Machine-learning estimates, not calculations

| Formula | Symmetry | Case | Functional | Remark | Result |
|---|---|---|---|---|---|
| wurtzite GaN | P63mc | Cl interstitial next to an extra, interstitial Cu atom | estimated HSE06 | shallow levels aren't counted | E_C − ε(+1/0) 1.07 eV |
| 4H-SiC | P63mc | Cl_C substitution paired with a manganese atom at an interstitial site | ML-HSE06 | shallow levels aren't counted | ε(+2/+1) measured down from the conduction band edge 1 eV |
| monoclinic HfO2 | P21/c | Re on Hf's site next to interstitial H | ML-estimated HSE06 | shallow levels aren't counted | charge transition level (0/-1) below the conduction band minimum 1.57 eV |
| β-Ga2O3 | - | complex of Re substituting for Ga and Be at a site normally held by Ga at nearest-neighbour separation | estimated HSE06 | shallow levels aren't counted | ε(+2/+1) measured down from the conduction band edge 2.29 eV |
| B4 ZnO | - | nearest-neighbour configuration of an extra Mn atom between lattice sites and Be at an interstitial site | ML-predicted HSE06 | shallow levels aren't counted | energy of the +5/+4 transition below the conduction band bottom 2.52 eV |
| diamond cubic Si | Fd-3m | nearest-neighbour configuration of the Fe interstitial and an interstitial Fe atom | ML-HSE06 | shallow levels aren't counted | E_C − ε(+2/+1) 0.75 eV |
| monoclinic ZrO2 | P21/c | complex of Hf substituting for Zr and P at a site normally held by Zr at nearest-neighbour separation | surrogate HSE06 | shallow levels aren't counted | depth of the +1/-1 level below the CBM 1.1 eV |
| hexagonal GeO2 | - | nearest-neighbour pair of Y occupying one Ge site and Ga substituting for O | ML-predicted HSE06 | shallow levels aren't counted | transition level below conduction band (0/-1) 1.2 eV |
| cubic Y2O3 | Ia-3 | complex of C substituting for Y and a F_O substitution | ML-HSE06 | shallow levels aren't counted | E_C − ε(-2/-3) 0.77 eV |
| InGaZnO4 | P2/m | Ca on Ga's site next to Ca on Ga's site, an ordered alloy | ML-estimated HSE06 | shallow levels aren't counted | +1/0 level below the conduction band minimum 2.59 eV |
| bulk 2H-MoS2 | - | Al on Mo's site next to interstitial F | ML-predicted HSE06 | shallow levels aren't counted | distance of the -2/-3 level below the conduction band 0.37 eV |
| Hf0.5Zr0.5O2 in hafnia's polar orthorhombic form, with Hf and Zr in alternate (001) planes | - | first-neighbour pair formed by the Li_Hf substitutional defect and substitutional Ca on the Zr site | ML-estimated HSE06 | shallow levels aren't counted | charge transition level (-2/-3) below the conduction band minimum 3.9 eV |